Machine-learning estimates, not calculations

At the estimated r2SCAN+rVV10 level, the B2 YAg(100)/tetragonal Ba3SiO5(001) interface (remark: this method failed a lab check: work of separation) shows a work of separation of 1.26 J/m2.